A fitted model's guesses for real and hypothetical materials

compound	space group	method	bulk modulus B [GPa]
B₂Ba₂O₆Sr	C2/c	ML-DFT (r2SCAN)	73
Ni₆O₈Ti	Fm-3m	ML-r2SCAN+U+rVV10	187